The room-temperature ML-estimated thermal conductivity of Cl₂I₃LaPd comes to 1.52 W/(m K).

The room-temperature ML-estimated thermal conductivity of Ti₂NdRbO₆ comes to 1.49 W/(m K).

The room-temperature ML-estimated thermal conductivity of BaCo₀.₂₃As₂Ni₁.₇₇ [I4/mmm, tetragonal] comes to 2.76 W/(m K).

The room-temperature ML-estimated thermal conductivity of Cd0.12Zn0.88Te comes to 2.72 W/(m K).

The room-temperature ML-estimated thermal conductivity of Cs₂CuCl₂.₆₂Br₁.₃₈ comes to 0.294 W/(m K).

The room-temperature ML-estimated thermal conductivity of CuAl₁.₉₅Cr₀.₀₅O₄ [Pnma, orthorhombic] comes to 7.2 W/(m K).

The room-temperature ML-estimated thermal conductivity of TiCoAs comes to 31.4 W/(m K).

The room-temperature ML-estimated thermal conductivity of BiCuV₃SeO₆ comes to 3.05 W/(m K).